TlPO₄ [No. 88] by ML-r2SCAN+rVV10 -> shear modulus of elasticity 43.4 GPa
amorphous Al₀.₆₉Si₀.₂₃Sr₀.₀₈OxNy (N/(N+O) = 0.15) by an ML model of a learned potential -> ρ_mass 3.00 g/cc
MnIn₂SeS₃ [No. 1], indium on the selenium site (In_Se), growth conditions most conducive to defect formation by ML-r2SCAN with HSE06 band edges (remark: further charges may be stable) -> ΔHf (EF = E_VBM + Eg/2) 1.60 eV
barium titanate/K₀.₅Na₀.₅Ta₀.₇₅Nb₀.₂₅O₃ interface on a (001) Ba₀.₅Pb₀.₅Zr₀.₅Ge₀.₅O₃ substrate by an ML model of a dielectric-dependent hybrid with spin–orbit coupling (remark: this method failed a lab check) -> barrier height for holes going from BaTiO₃ to K₀.₅Na₀.₅Ta₀.₇₅Nb₀.₂₅O₃ 0.26 eV